Properties predicted by machine learning for real and hypothetical materials (not calculations)

We ran ML-r²SCAN on the (110) surface of Sr3Y5In8Pd2 (P4mm) and found that its r²SCAN ΔE$_{ads}$(H) is -0.8 eV.

When Li$_2$MgNb$_2$O$_7$ (P2$_1$, #4) is calculated with ML-HSE, the predicted band gap is 4.8 eV.

When a neutral Si vacancy in YCo$_2$Si$_2$ (I4/mmm, #139) (in the silicon-rich limit) is calculated with ML-r²SCAN, the defect formation energy is 3.7 eV.

We ran an ML model of a learned potential on Te$_{0.44}$S$_{0.2}$As$_{0.16}$Si$_{0.13}$Sb$_{0.07}$ glass and found that its mass density is 4.4 g/cm³.

We ran ML-r²SCAN on a neutral I vacancy in HgCa$_3$As$_2$I$_2$ (Pmma, #51) (in the iodine-rich limit) and found that its defect formation energy is 3.3 eV.

We ran ML-r2SCAN+rVV10 on Cs$_3$Sc$_3$ZrS$_8$ (R$\bar{3}$m, #166) and found that its predicted band gap is 1.7 eV.

When AuAlTe$_2$ (P4$_2$/m, #84) is calculated with ML-r2SCAN+rVV10, the modulus of elasticity in shear is 7 GPa.

We ran ML-r2SCAN with hybrid band edges on the amorphous Ga$_{0.7}$B$_{0.3}$O$_{1.5}$–4H-SiC interface (remark: a learned potential made the glass; this method failed a lab check) and found that its conduction-band offset ΔE$_c$ (Ga$_{0.7}$B$_{0.3}$O$_{1.5}$ relative to 4H-SiC) is -0.3 eV.

When amorphous Y0.7Hf0.3O1N0.43 on GaN is calculated with ML-r2SCAN with hybrid band edges (remark: a learned potential made the glass; this method failed a lab check), the conduction-band offset ΔE$_c$ (Y$_{0.7}$Hf$_{0.3}$O$_1$N$_{0.43}$ relative to GaN) is 1.1 eV.

When orthorhombic Zn$_2$SnO$_4$(101) [spinel (111)] on top of tetragonal Zr$_3$GeO$_8$(001) is calculated with ML-r2SCAN+rVV10 with HSE06 band edges, the ΔE$_v$ (Zn$_2$SnO$_4$ relative to Zr$_3$GeO$_8$) is 1.9 eV.

When Ti7Cu8GeO24 (C2/m) is calculated with ML-HSE06, on the structure from r2SCANh, the ion-clamped dielectric constant from the HSE06 hybrid functional is 5.5.

When BaInGe (P6$_3$/mmc, #194) is calculated with ML-r2SCAN, quasi-harmonic to first order, the r²SCAN orientation-averaged coefficient of linear thermal expansion at room temperature is 16 ppm/K.

When the β-Al$_{0.75}$In$_{0.5}$Ga$_{0.75}$O$_3$–β-AlGaO$_3$ heterointerface, ($\bar{2}$01) orientation, at the in-plane lattice constant of β-AlIn$_{0.5}$Ga$_{0.5}$O$_3$ is calculated with an ML model of a dielectric-dependent hybrid + spin-orbit coupling (remark: this method failed a lab check), the ΔE$_c$ (β-AlGaO$_3$ relative to β-Al$_{0.75}$In$_{0.5}$Ga$_{0.75}$O$_3$) is 0.5 eV.

When an O interstitial in Ac$_2$GeO$_4$ (Pna2$_1$, #33) is calculated with ML-HSE (remark: further charges may be stable), the (+/0) CTL above the VBM is 0.5 eV.

When LaH$_2$/β-Ga$_2$O$_3$(001) is calculated with ML-r²SCAN, the interfacial energy σ is -3.2 J/m^2.

When YScRhZn (F$\bar{4}$3m, #216) is calculated with ML-r²SCAN, the plasma frequency is 5.1 eV.